Surrogate-model predictions

formula  space group  system  functional  remark  result
gallium(III) nitride  -  complex formed by Ga-site Cd and Ga-site Ti  ML-HSE  shallow levels aren't counted  transition level ε(+1/0) measured from the VBM 0.06 eV
tetragonal zirconium orthosilicate  I4_1/amd  interstitial Hf (Hf(i)) diffusion, zircon-type, net charge +4  ML-r²SCAN  -  migration barrier 1.09 eV
monoclinic hafnia  P2_1/c  complex formed by O-site P and Hf-site W  estimated HSE  -  E_b (> 0 is attractive) for P(O)′ + W(Hf)^{••} → (P(O)–W(Hf))^{•} 1.78 eV
low quartz (silicon dioxide)  -  complex formed by the Cr interstitial and an O self-interstitial  ML-HSE  -  E_b (> 0 is attractive) for Cr(i)^{•} + O(i)′′ → (Cr(i)–O(i))′ 3.39 eV
beta-Ga2O3  C2/m  Cl on O's site next to interstitial Cu  ML-HSE  shallow levels aren't counted  transition level ε(+2/0) measured down from the CBM 0.5 eV
m-zirconium dioxide  -  complex formed by a vacant O site and the vanadium interstitial  surrogate HSE  shallow levels aren't counted  transition level ε(+3/+2) measured from the VBM 3.28 eV
alpha-quartz GeO2  P3121  As on O's site next to Hf on Ge's site  ML-estimated HSE  -  E_b (> 0 is attractive) for As(O)^{•••} + Hf(Ge)^{•} + h⁺ → (As(O)–Hf(Ge))^{•••••} 2.03 eV
4H-silicon carbide  -  complex formed by a vacant Si site and the vanadium interstitial  ML-predicted HSE  shallow levels aren't counted  transition level ε(+2/+1) measured from the VBM 0.42 eV
hexagonal lanthana  P-3m1  complex formed by a vacant La site and the Be interstitial  ML-HSE  -  E_b (> 0 is attractive) for Va(La)^{×} + Be(i)^{••} → (Va(La)–Be(i))^{••} 1.31 eV
monoclinic ordered Hf0.5Zr0.5O2  Pc  complex formed by Hf-site W and the Cr interstitial, atomically ordered alloy  ML-estimated HSE  shallow levels aren't counted  transition level ε(−2/−3) measured down from the CBM 0.61 eV
wurtzite AlN  P63mc  vacancy of N next to interstitial Na  ML-estimated HSE  shallow levels aren't counted  transition level ε(+1/0) measured from the VBM 3.63 eV
silicon  -  complex formed by a substitutional Bi impurity and the Co interstitial  estimated HSE  shallow levels aren't counted  transition level ε(+2/+1) measured from the VBM 0.71 eV
cubic yttria  Ia-3  complex formed by Y-site Al and Y-site Sn  surrogate HSE  -  E_b (> 0 is attractive) for Al(Y)′ + Sn(Y)′ → (Al(Y)–Sn(Y))′′ 0.3 eV
h-boron nitride  -  complex formed by the F interstitial and the Ni interstitial  ML-HSE  -  E_b (> 0 is attractive) for F(i)^{×} + Ni(i)^{•} → (F(i)–Ni(i))^{•} 2.49 eV
romarchite (stannous oxide)  -  complex formed by O-site Br and Sn-site Na  ML-HSE  shallow levels aren't counted  transition level ε(+1/0) measured down from the CBM 0.49 eV
monoclinic IGZO  P2/m  complex formed by In-site Ge and Ga-site La, atomically ordered alloy  surrogate HSE  -  E_b (> 0 is attractive) for neutral defects 0.24 eV